Neural-network predictions for possibly hypothetical materials.

Calculations on crystalline MoNbN<sub>2</sub>/ZrO<sub>2</sub> with ML-r2SCAN meta-GGA (remark: a learned potential made the glass; this method failed a lab check) yield an effective work function of 3.71 eV.
With ML-r2SCAN meta-GGA, we obtain for Ru<sub>3</sub>Y/HfSiO<sub>4</sub> (remark: a learned potential made the glass; this method failed a lab check) an effective work function of 3.89 eV.
Calculations on W3In on amorphous Al2O3 with ML-r2SCAN meta-GGA (remark: a learned potential made the glass; this method failed a lab check) yield an effective work function of 4.17 eV.
Calculations on largely disordered PdY/HfO<sub>2</sub> with ML-r2SCAN meta-GGA (remark: a learned potential made the glass; this method failed a lab check) yield an effective work function of 3.42 eV.
Calculations on crystalline LuN/HfSiO<sub>4</sub> with ML-r2SCAN meta-GGA (remark: a learned potential made the glass; this method failed a lab check) yield an effective work function of 4.15 eV.
With ML-r2SCAN meta-GGA, we obtain for largely disordered Al on amorphous ZrO2 with 7 O/nm² between them (remark: a learned potential made the glass; this method failed a lab check) an effective work function of 3.48 eV.
With ML-r2SCAN meta-GGA, we obtain for Be3Cd on amorphous HfO2 (remark: a learned potential made the glass; this method failed a lab check) an effective work function of 3.45 eV.
Calculations on crystalline Ir<sub>3</sub>Be/ZrO<sub>2</sub>, with 2 O/nm² at the interface with ML-r2SCAN meta-GGA (remark: a learned potential made the glass; this method failed a lab check) yield an effective work function of 4.86 eV.
Calculations on BiSc/Al<sub>2</sub>O<sub>3</sub> with ML-r2SCAN meta-GGA (remark: a learned potential made the glass; this method failed a lab check) yield an effective work function of 3.50 eV.
Calculations on ReSb on amorphous ZrO2 with ML-r2SCAN meta-GGA (remark: a learned potential made the glass; this method failed a lab check) yield an effective work function of 4.57 eV.
With ML-r2SCAN meta-GGA, we obtain for RuZr/HfO<sub>2</sub> (remark: a learned potential made the glass; this method failed a lab check) an effective work function of 3.66 eV.
With ML-r2SCAN meta-GGA, we obtain for TiIr/Al<sub>2</sub>O<sub>3</sub>, with 2 O/nm² at the interface (remark: a learned potential made the glass; this method failed a lab check) an effective work function of 4.28 eV.